rhombohedral La$_{3}$SiSn$_{2}$Pd$_{2}$Au$_{3}$ in R3m was studied in ML-DFT-r2SCAN, where its plasma frequency equals 3.48 eV.
tetragonal Y-Sc-Ru compound Y$_{4}$ScRu$_{5}$ in P4/mmm was studied in ML-DFT-r2SCAN, where its plasma frequency equals 6.38 eV.
Within ML-DFT-r2SCAN, rhombohedral nickel aluminum phosphide (Ni$_{4}$Al$_{3}$P) in R3 is found to have a plasma frequency of 3.22 eV.
orthorhombic lanthanum copper silicide (La$_{2}$Cu$_{3}$Si$_{5}$) in Ibam was studied in ML-DFT-r2SCAN, where its plasma frequency equals 3.59 eV.
VCrIrGe in F-43m was studied in ML-DFT-r2SCAN, where its plasma frequency equals 1.79 eV.
Within ML-DFT-r2SCAN, orthorhombic Mn-Pd-Ag compound MnPd$_{3}$Ag$_{2}$ in Cmmm is found to have a plasma frequency of 4.88 eV.
Within ML-r²SCAN+rVV10, La3SmBi5 in P63/mcm is found to have a plasma frequency of 3.22 eV.
Within ML-DFT-r2SCAN, tetragonal Cs-Mg-In-Ga compound CsMgIn$_{5}$Ga$_{4}$ in P4/mmm is found to have a plasma frequency of 5.68 eV.
rhombohedral Hf$_{21}$Te$_{3}$Pd$_{5}$W$_{3}$ in R$\bar{3}$m was studied in ML-DFT-r2SCAN, where its plasma frequency equals 1.86 eV.
Pd5As2Se2 in C2/m was studied in ML-DFT-r2SCAN, where its plasma frequency equals 3.45 eV.
Within ML-DFT-r2SCAN, orthorhombic barium manganese gallium selenide (Ba$_{2}$MnGaSe$_{5}$) in Cmc2$_{1}$ is found to have a plasma frequency of 0.99 eV.
orthorhombic Si$_{3}$Zr$_{2}$Cu$_{3}$ in Immm was studied in ML-DFT-r2SCAN, where its plasma frequency equals 3.63 eV.
tetragonal Co$_{18}$Cu$_{12}$Si$_{5}$W$_{30}$ in I4/mmm was studied in ML-DFT-r2SCAN, where its plasma frequency equals 2.52 eV.
tetragonal Mn$_{10}$Al$_{4}$Cu$_{8}$SiRu$_{7}$ in P4/mmm was studied in ML-DFT-r2SCAN, where its plasma frequency equals 2.75 eV.
Within ML-DFT-r2SCAN, orthorhombic vanadium nickel silicide (V$_{2}$NiSi$_{6}$) in Fmmm is found to have a plasma frequency of 2.50 eV.
monoclinic Fe-Co-Pt compound FeCo$_{2}$Pt$_{8}$ in C2/m was studied in ML-DFT-r2SCAN, where its plasma frequency equals 3.90 eV.